Learned estimates of DFT results for known or invented materials.

Ta25O38 (space group P1, No. 1) | ML-r²SCAN | estimated band gap with spin-orbit coupling: 0.12 eV